# Values estimated by a neural network for real and hypothetical materials

1. Ba3Sr3Zn2O8 in P21/m: ML-r2SCAN (remark: without LO-TO splitting) highest zone-center phonon frequency 576 cm⁻¹
2. P-3m1 PtS2(0001) on I4/mmm Ba2SnO4(001), fit 2: ML-r²SCAN+rVV10 with HSE06 band edges valence offset (film less substrate) 0.04 eV
3. Ta(110)/M′-fergusonite-structured YTaO4(−111) stack: ML-r²SCAN+rVV10 with HSE06 band edges electron barrier 1.53 eV
4. face-centered cubic Pd, dilute Zn impurity: ML-r2SCAN heat of solution from its element -1.49 eV
5. MgS in Fm-3m, Al on Mg's site, in the growth that favours it most: ML-r²SCAN with HSE06 band edges (remark: further charges may be stable) formation energy with Fermi level in mid gap 0.06 eV
6. amorphous 42.3Al2O3–30.8TeO2–11.5Sc2O3–15.4BaO (mol%): an ML model of a learned potential density 3.81 g/cm³
7. Bi2MgO6 in P42/mnm: ML-r²SCAN+U+rVV10 hole mass 2.70 m_e
8. tetragonal CaAl2Te4 in P4/nbm: ML-r²SCAN+rVV10 hole mass 0.58 m_e